Approximate values: calculated results with some random noise added.

The approximate HSE06 number for the association energy (neutral defects, > 0 is attractive) of C on O's site next to F on O's site in alpha-Al2O3 (R-3c) is about 5.23 eV.
Note that the approximate HSE06 association energy (neutral defects, > 0 is attractive) for the v_Sr-La_Sr associate in tetragonal TiSrO3 (remark: sensitive to the host's soft mode; the perfect host can distort, which the reference lacks; the host may rearrange around v_Sr(0)) is 2.82 eV.
Note that the approximate HSE06 association energy (neutral defects, > 0 is attractive) for the F_i-Zr_In associate in bixbyite In2O3 (Ia-3) (remark: F_i can rearrange into a lower defect) is about 2.8 eV.
We report the approximate HSE06 association energy (neutral defects, > 0 is attractive) for Si on Ga's site next to Si on Ga's site in wurtzite GaN (P63mc) as -0.5 eV.
System: the v_N-P_N associate in GaN; functional: approximate HSE06; association energy (neutral defects, > 0 is attractive): 0.39 eV.
The association energy (neutral defects, > 0 is attractive) that approximate HSE06 assigns to the H_i-Ti_Mg associate in MgO is 2.5 eV.
According to approximate HSE06, the association energy (neutral defects, > 0 is attractive) for the v_O-N_O associate in monoclinic ordered Hf0.5Zr0.5O2 (Pc, modeled as an ordered alloy) (remark: a level of N_O–v_O may be missing) equals 2.4 eV.
Here the association energy (neutral defects, > 0 is attractive) for the Sc_Al-Be_Al associate in AlN is given by approximate HSE06 as -0.3 eV.
With exchange and correlation described by approximate HSE06, the association energy (neutral defects, > 0 is attractive) for B on Si's site next to P on Si's site in 4H-SiC (P63mc) is 3.12 eV.
Approximate HSE06 | the Al_Si-Al_Si associate in beta-Si3N4 | association energy (neutral defects, > 0 is attractive) | about 0.27 eV
With exchange and correlation described by approximate HSE06, the association energy (neutral defects, > 0 is attractive) for the Zr_Al-Ca_Al associate in α-Al2O3 is 5.95 eV.
